Machine-learning estimates, not calculations

When MAX-phase Ti$_2$GaN(0001)/ε-ZnO$_2$H$_2$(001) is calculated with surrogate r2SCAN+rVV10 (remark: this method failed a lab check: work of separation), the work of separation W$_{sep}$ is 3.05 J/m2.
We ran surrogate r2SCAN+rVV10 on Pm-3n V3Sb(110) on P63/mmc MoSe2(0001) (remark: this method failed a lab check: work of separation) and found that its work of separation W$_{sep}$ is 1.99 J/m2.